Crystal & Method & Remark & Unrelaxed work of separation [J/m²] \\
\hline
Mg$_3$Y/a-HfO$_2$ stack & ML-r2SCAN & a learned potential made the glass & 2.32 \\
Cd3Pb on amorphous HfSiO4 with 2 O/nm² between them & ML-r2SCAN & a learned potential made the glass & 1.15 \\
crystalline Nb$_3$Ru/a-HfO$_2$ stack, interfacial oxygen 2 nm⁻² & ML-r2SCAN & a learned potential made the glass & 3.22 \\
crystalline MoNbN$_2$/a-ZrO$_2$ stack & ML-r2SCAN & a learned potential made the glass & 2.32 \\
Tc$_3$Ca/a-Al$_2$O$_3$ stack & ML-r2SCAN & a learned potential made the glass & 2.22 \\
Hf$_3$Zr/a-Al$_2$O$_3$ stack & ML-r2SCAN & a learned potential made the glass & 3.83 \\
Zr$_3$Nb/a-Al$_2$O$_3$ stack, interfacial oxygen 7 nm⁻² & ML-r2SCAN & a learned potential made the glass & 2.50 \\
CaNb/a-HfSiO$_4$ stack, interfacial oxygen 2 nm⁻² & ML-r2SCAN & a learned potential made the glass & 2.52 \\
OsZr/a-Al$_2$O$_3$ stack & ML-r2SCAN & a learned potential made the glass & 3.02 \\
Sn3Al on amorphous SiO2 & ML-r2SCAN & a learned potential made the glass & 0.13 \\
Mo$_3$Au/a-Al$_2$O$_3$ stack & ML-r2SCAN & a learned potential made the glass & 1.35 \\
Ag$_3$Sr/a-Al$_2$O$_3$ stack & ML-r2SCAN & a learned potential made the glass & 1.55 \\